Estimated by a model fitted to DFT

Calculations on Pnma BiCuS2(001) on P6/mmm Li3N(10-10) with surrogate r2SCAN+rVV10 yield a work of separation of 0.75 J/m².
Calculations on R-3m Pt3Te4(0001) on P63/mmc ScTe(10-10) with surrogate r2SCAN+rVV10 yield a work of separation of 0.41 J/m².
Calculations on I-42d CuGaS2(103) on Pnma CaH2(001) with surrogate r2SCAN+rVV10 yield a work of separation of 0.69 J/m².
Calculations on BiVO4(001) [Pbcn] with an AgAlO2(11-20) [P6_3/mmc] overlayer with surrogate r2SCAN+rVV10 yield a work of separation of 1.38 J/m².
Calculations on V2C(111) [Pbcn] with a ScSe(100) [Fm-3m] overlayer with surrogate r2SCAN+rVV10 yield a work of separation of 2.56 J/m².
With surrogate r2SCAN+rVV10, we obtain for RuSb2(010) [Pnnm] with a Cu3Al(100) [Pmmn] overlayer (remark: this method failed a lab check: work of separation) a work of separation of 1.78 J/m².
With surrogate r2SCAN+rVV10, we obtain for TaP(001) [I4_1md] with a MgAu(110) [Pm-3m] overlayer a work of separation of 3.15 J/m².
With surrogate r2SCAN+rVV10, we obtain for TiAl-ended Ti3AlN(001) covered by CuZn(110) (remark: this method has passed no lab check, and failed one on pairs that react) a work of separation of 2.79 J/m².
With surrogate r2SCAN+rVV10, we obtain for P63mc Ru7B3(0001) on P63/mmc Ti(10-10) a work of separation of 6.1 J/m².
With surrogate r2SCAN+rVV10, we obtain for Sb(0001) [R-3m] with a Ti5Te4(100) [I4/m] overlayer a work of separation of 0.27 J/m².
Calculations on GeS(001) [Pnma] with a Nb3Te4(10-10) [P6_3/m] overlayer with surrogate r2SCAN+rVV10 (remark: this method failed a lab check: work of separation) yield a work of separation of 0.9 J/m².
Calculations on P63/mmc PtSn(10-11) on F-43m CuI(100) with surrogate r2SCAN+rVV10 (remark: this method failed a lab check: work of separation) yield a work of separation of 1.07 J/m².
With surrogate r2SCAN+rVV10, we obtain for BaTe(100) [Fm-3m] with a TaN(100) [Fm-3m] overlayer (remark: this method failed a lab check: work of separation) a work of separation of 0.77 J/m².
With surrogate r2SCAN+rVV10, we obtain for Zn2V2O7(110) [C2/m] with a Cu(111) [Fm-3m] overlayer (remark: this method failed a lab check: work of separation) a work of separation of 0.89 J/m².
With surrogate r2SCAN+rVV10, we obtain for AlGaN2(010) [Pmc2_1] [wurtzite (10-10)] with a Sr2Si(001) [Pnma] overlayer a work of separation of 1.46 J/m².
With surrogate r2SCAN+rVV10, we obtain for RhSi(110) covered by Pb(111) (remark: this method has passed no lab check, and failed one on pairs that react) a work of separation of 1.34 J/m².
Calculations on ThNi2(10-11) [P6/mmm] with a Na(110) [Im-3m] overlayer with surrogate r2SCAN+rVV10 yield a work of separation of 0.93 J/m².
Calculations on Ac(100) [Fm-3m] with a TiAl(110) [P4/mmm] overlayer with surrogate r2SCAN+rVV10 yield a work of separation of 1.97 J/m².
With surrogate r2SCAN+rVV10, we obtain for BaAg5(11-21) [P6/mmm] with a MoO2(010) [P2_1/c] overlayer a work of separation of 1.13 J/m².
Calculations on ZnAl2O4(110) [Fd-3m] with a PrCd(110) [Pm-3m] overlayer with surrogate r2SCAN+rVV10 (remark: this method failed a lab check: work of separation) yield a work of separation of 1.94 J/m².
Calculations on BaMg2Sb2(0001) [P-3m1] with a B13C2(0001) [R-3m] overlayer with surrogate r2SCAN+rVV10 (remark: this method failed a lab check: work of separation) yield a work of separation of 1.65 J/m².
Calculations on La2O2Te(102) [I4/mmm] with a RbHoSe2(10-11) [R-3m] overlayer with surrogate r2SCAN+rVV10 yield a work of separation of 0.7 J/m².
With surrogate r2SCAN+rVV10, we obtain for Imma BaAg2(112) on Cmcm Pd3S(110) a work of separation of 2.63 J/m².
With surrogate r2SCAN+rVV10, we obtain for Y3Ge5(011) [Fdd2] with a W2B(001) [I4/mcm] overlayer a work of separation of 4.17 J/m².